Estimated by a model fitted to DFT

crystal & space group & case & theory & remark & result \\
\hline
zinc-blende SiGe & F-43m & As on Si's site next to Cd on Si's site, an ordered alloy & surrogate HSE06 hybrid DFT & shallow levels aren't counted & transition level above valence band (0/-1) 0.28 eV \\
alpha-quartz silicon(IV) oxide & P3$_2$21, no. 154 & Na$_\text{Si}$-F$_\text{i}$ complex & surrogate HSE06 hybrid DFT & shallow levels aren't counted & transition level above valence band (-2/-3) 4.45 eV \\
tetragonal SrTiO3 & I4/mcm & As on O's site next to interstitial C & surrogate HSE06 hybrid DFT & shallow levels aren't counted & transition level above valence band (+7/+5) 1.35 eV \\
hafnium(IV) oxide & Pca2$_1$, no. 29 & Lu$_\text{Hf}$-Na$_\text{i}$ complex & ML-predicted HSE06 hybrid DFT & shallow levels aren't counted & transition level above valence band (0/-2) 5.72 eV \\
3C-carborundum & - & Au$_\text{C}$-C$_\text{Si}$ complex & ML-estimated HSE06 hybrid DFT & shallow levels aren't counted & transition level above valence band (+2/+1) 0.17 eV \\
zincite (zinc monoxide) & - & As$_\text{O}$-Si$_\text{Zn}$ complex & estimated HSE06 hybrid DFT & shallow levels aren't counted & transition level above valence band (+2/+1) 0.45 eV \\
magnesium monoxide & Fm$\bar{3}$m, no. 225 & B$_\text{Mg}$-F$_\text{i}$ complex & ML-estimated HSE06 hybrid DFT & shallow levels aren't counted & transition level above valence band (+1/0) 0.72 eV \\
w-aluminium nitride & - & Ga$_\text{N}$-V$_\text{N}$ complex & ML-estimated HSE06 hybrid DFT & shallow levels aren't counted & transition level above valence band (+5/+4) 0.27 eV \\
hafnium zirconate & Pc, no. 7 & C$_\text{Hf}$-F$_\text{O}$ complex, ordered alloy phase & ML-predicted HSE06 hybrid DFT & shallow levels aren't counted & transition level above valence band (-1/-3) 4.74 eV \\
diamond cubic elemental silicon & - & In$_\text{Si}$-Mn$_\text{i}$ complex & ML-predicted HSE06 hybrid DFT & shallow levels aren't counted & transition level above valence band (+1/0) 0.84 eV \\
beta-gallium sesquioxide & C2/m, no. 12 & W$_\text{Ga}$-V$_\text{O}$ complex & surrogate HSE06 hybrid DFT & shallow levels aren't counted & transition level above valence band (+3/+2) 2.19 eV \\
anatase TiO2 & I41/amd & La on Ti's site next to Te on O's site & surrogate HSE06 hybrid DFT & shallow levels aren't counted & transition level above valence band (+5/+3) 1.54 eV \\
α-quartz germanium(IV) oxide & - & Sb$_\text{Ge}$-Cu$_\text{i}$ complex & surrogate HSE06 hybrid DFT & shallow levels aren't counted & transition level above valence band (+3/+2) 0.58 eV \\
sapphire (aluminum(III) oxide) & - & W$_\text{Al}$-Cu$_\text{i}$ complex & surrogate HSE06 hybrid DFT & shallow levels aren't counted & transition level above valence band (+4/+3) 2.08 eV \\
ZnTe & F-43m & F on Te's site next to Sn on Zn's site & ML-HSE06 hybrid DFT & shallow levels aren't counted & transition level above valence band (+3/+1) 0.28 eV \\
2H-moly disulfide & P6$_3$/mmc, no. 194 & O$_\text{S}$-C$_\text{i}$ complex & ML-HSE06 hybrid DFT & shallow levels aren't counted & transition level above valence band (+2/+1) 0.5 eV \\
monoclinic zirconium(IV) oxide & - & Ba$_\text{Zr}$-Fe$_\text{i}$ complex & estimated HSE06 hybrid DFT & shallow levels aren't counted & transition level above valence band (+1/0) 2.15 eV \\
cubic yttrium sesquioxide & - & Zn$_\text{Y}$-O$_\text{i}$ complex & estimated HSE06 hybrid DFT & shallow levels aren't counted & transition level above valence band (0/-1) 1.45 eV \\